Machine-learning estimates, not calculations

| Crystal | Method | Remark | Work of separation [J/m²] |
|---|---|---|---|
| rhombohedral MgCN2(01-12) with a hexagonal Na3Sb(10-10) overlayer | ML-predicted r2SCAN+rVV10 | - | 0.31 |
| rhombohedral AgScO2(01-12) with a cubic SiC2N4(110) overlayer | ML-predicted r2SCAN+rVV10 | - | 0.55 |
| cubic Ge(100) with a tetragonal Zr2Si(001) overlayer | ML-predicted r2SCAN+rVV10 | this method failed a lab check: work of separation | 2.96 |
| cubic Ge(100) with a tetragonal BaNb4O6(100) overlayer | ML-predicted r2SCAN+rVV10 | this method failed a lab check: work of separation | 2.46 |
| InSe(0001) (P-6m2) with a rhombohedral ZrCl2(0001) overlayer | ML-predicted r2SCAN+rVV10 | - | 0.22 |
| bct Pa(101) with a cubic LaS(100) overlayer | ML-predicted r2SCAN+rVV10 | - | 1.92 |
| cubic NiMnSb(110) with a tetragonal Ti4O5(101) overlayer | ML-predicted r2SCAN+rVV10 | - | 2.61 |
| hexagonal ZnS(10-10) with a tetragonal Bi2O2Se(101) overlayer | ML-predicted r2SCAN+rVV10 | - | 0.62 |
| orthorhombic SiS2(010) with a L21 Co2FeGa(100) overlayer | ML-predicted r2SCAN+rVV10 | this method failed a lab check: work of separation | 1.53 |
| R-3m PdCoO2(0001) on Pm-3m PrHg(110) | ML-predicted r2SCAN+rVV10 | - | 4.3 |
| P21/m TaS3(10-2) on P3121 Se(10-10) | ML-predicted r2SCAN+rVV10 | this method failed a lab check: work of separation | 0.16 |
| rhombohedral SrCN2(01-12) with a ReO3-type ScF3(110) overlayer | ML-predicted r2SCAN+rVV10 | - | 1.27 |